These calculated values have been blurred a little, so none is exact

| formula | symmetry | system | method | remark | result |
|---|---|---|---|---|---|
| Hf0.5Zr0.5O2 in hafnia's polar orthorhombic form, with Hf and Zr in alternate (001) planes | - | N_O-W_Hf complex | approximate HSE06 | some electrons of N_O–W_Hf(-4) may be the host's own; some electrons of N_O–W_Hf(-5) may be the host's own; N_O–W_Hf(-5) may not be converged; a level of N_O–W_Hf may be missing | -4/-5 level below the conduction band minimum 0.13 eV |
| wurtzite AlN | P63mc | S-on-N substitution in the first coordination shell of substitutional Si on the Al site | approximate HSE06 | - | E_C − ε(+2/+1) 1.59 eV |
| hexagonal La2O3 | - | complex of hafnium on the lanthanum site and an O_i interstitial | approximate HSE06 | - | depth of the +1/-1 level below the CBM 3.66 eV |
| beta-Ga2O3 | C2/m | complex of fluorine replacing an oxygen atom and the gallium vacancy | approximate HSE06 | - | energy of the -1/-2 transition below the conduction band bottom 2.09 eV |
| zinc-blende GaAs | - | substitutional Ga on the As site directly beside a single C atom replacing As | approximate HSE06 | - | E_C − ε(+1/0) 1.19 eV |
| 4H-SiC | P63mc | Si on C's site next to interstitial C | approximate HSE06 | Si_C–C_i(+2) has rearranged away from the named sites | ε(+2/0) measured down from the conduction band edge 1.08 eV |